Surrogate-model predictions for possibly hypothetical materials (not calculations)

[ML-HSE06 hybrid DFT] Zn2Li3SbO6 (C2/m), substitutional nitrogen on the oxygen site (remark: further charges may be stable): acceptor ionization energy (0/-) = 1.8 eV
[ML-HSE06 hybrid DFT] ScSbSe3 (P21/m), substitutional strontium on the scandium site (remark: further charges may be stable): acceptor ionization energy (0/-) = 0.0 eV
[ML-HSE06 hybrid DFT] Co3AsO8 (P-1), substitutional copper on the cobalt site (remark: further charges may be stable): acceptor ionization energy (0/-) = 1.1 eV
[ML-r2SCAN+rVV10 with HSE06 band edges] CH10AlFN2O6S2 (Cmcm), hydrogen-site vacancy (remark: further charges may be stable): acceptor ionization energy (0/-) = 3.8 eV
[ML-HSE06 hybrid DFT] AgBaTeF (P4/nmm), substitutional antimony on the tellurium site (remark: further charges may be stable): acceptor ionization energy (0/-) = 0.8 eV
[ML-r2SCAN with HSE06 band edges] Y4GeO8 (Pnma), substitutional nitrogen on the oxygen site (remark: further charges may be stable): acceptor ionization energy (0/-) = 1.5 eV
[ML-HSE06 hybrid DFT] Ag2ZnSnS4 (I-42m), N on S's site (remark: further charges may be stable): acceptor ionization energy (0/-) = 0.7 eV
[ML-r2SCAN+rVV10 with HSE06 band edges] AuCa2P (P21/m), hydrogen at an interstitial site (remark: further charges may be stable): acceptor ionization energy (0/-) = 0.6 eV
[ML-HSE06 hybrid DFT] Mg2GeTe4 (Pnma), substitutional lithium on the magnesium site (remark: further charges may be stable): acceptor ionization energy (0/-) = 0.0 eV
[ML-HSE06 hybrid DFT] GaZnCuSe3 (Cm), substitutional lithium on the zinc site (remark: further charges may be stable): acceptor ionization energy (0/-) = 0.1 eV
[ML-HSE06 hybrid DFT] Zn2OS (I-42d), substitutional nitrogen on the oxygen site (remark: further charges may be stable): acceptor ionization energy (0/-) = 0.9 eV
[ML-r2SCAN with HSE06 band edges] CaMgSi2O6 (C2/c), N on O's site (remark: further charges may be stable): acceptor ionization energy (0/-) = 2.5 eV
[ML-r2SCAN with HSE06 band edges] ordered Hf0.875Ti0.125O2 (P1), substitutional aluminum on the titanium site (remark: further charges may be stable): acceptor ionization energy (0/-) = 1.1 eV
[ML-r2SCAN with HSE06 band edges] La3SbO7 (P-1), substitutional silicon on the antimony site (remark: further charges may be stable): acceptor ionization energy (0/-) = 1.3 eV
[ML-r2SCAN+rVV10 with HSE06 band edges] BaP3 (C2/m), substitutional germanium on the phosphorus site (remark: further charges may be stable): acceptor ionization energy (0/-) = 0.4 eV
[ML-r2SCAN with HSE06 band edges] SnY2S5 (Imm2), substitutional iridium on the yttrium site (remark: further charges may be stable): acceptor ionization energy (0/-) = 1.7 eV